Surrogate-model predictions for possibly hypothetical materials (not simulated directly).

Compound, Symmetry, Functional, Mean electron effective mass [m_e]
PdSc7W12O48, P1, ML-r2SCAN meta-GGA, 11.1
Ba₂CeTa₂N₆, "I4/mmm, tetragonal", ML-r2SCAN meta-GGA, 2.9
EuSnI₄, "C2/m, monoclinic", ML-r2SCAN+rVV10, 0.48
Ba4SrO5, R-3m, ML-r2SCAN meta-GGA, 0.60
Ca₅Mn₅H₄F₁₆, "C2/m, monoclinic", ML-r2SCAN+U, 0.76
Hg₂NaIrF₆, "Fm3̄m, cubic", ML-r2SCAN meta-GGA, 0.50
Cs₂Tl₃NpO₆, "C2/m, monoclinic", ML-r2SCAN meta-GGA, 10.7
K₂RbAlP₂, "Ibam, orthorhombic", ML-r2SCAN+rVV10, 0.263
Fe(O₂)F₄, "P1̄, triclinic", ML-r2SCAN+rVV10, 7.6
KPuO2, R-3m, ML-r2SCAN meta-GGA, 4.6
SrGa₂VO₆, "P1, triclinic", ML-r2SCAN+U, 8.4
Na3Cr3TiO8, R-3m, ML-r2SCAN+U, 3.4
In₅O₅Cl, "P2₁/m, monoclinic", ML-r2SCAN+rVV10, 0.42
Hf₇IrO₁₆, "P1, triclinic", ML-r2SCAN meta-GGA, 17.9
LuO₂, "C2/m, monoclinic", ML-r2SCAN meta-GGA, 1.85
Pb₂CdO₂IBr, "Cm, monoclinic", ML-r2SCAN+rVV10, 0.49
BaY₂MnSe₅, "Pca2₁, orthorhombic", ML-r2SCAN meta-GGA, 0.63
KNiPS₄, "P4̄2m, tetragonal", ML-r2SCAN+rVV10, 1.26
Cd3Te2S, Imm2, ML-r2SCAN+rVV10, 0.113
Lu₂Sn₂S₇, "Fd3̄m, cubic", "ML-r2SCAN, without spin-orbit coupling", 0.250
Si2B11As, P21, "ML-HSE06 with spin-orbit coupling where it matters, over all directions", 0.52
Si2S3O, P-1, "ML-r2SCAN+rVV10, without spin-orbit coupling, over all directions", 0.71
Cs2Te2S, P21, ML-r2SCAN+rVV10, 0.64
MgZr₃V₅O₁₆, "P1, triclinic", ML-r2SCAN+U, 7.6